V2Ba3O8 [R-3m, No. 166], aluminum substitutional on vanadium / ML-HSE06 (remark: further charges may be stable) / E(0/−) - E_VBM: 1.34 eV
calcium orthogermanate (100) [Pnma] covered by tantalum diantimonide (001) [C2/m], lattice match 2 / ML-r²SCAN+rVV10 with HSE06 band edges (remark: this method failed a lab check) / barrier height ΦBn: 0.80 eV
c-BN(110)/yttrium dihydride interface / ML-r²SCAN with HSE06 band edges (remark: this method failed a lab check) / barrier height ΦBn: 2.49 eV
Cd2Sr2Ba2Te3As6 [C2/c, No. 15] / ML-r²SCAN+rVV10 / incompressibility: 40.3 GPa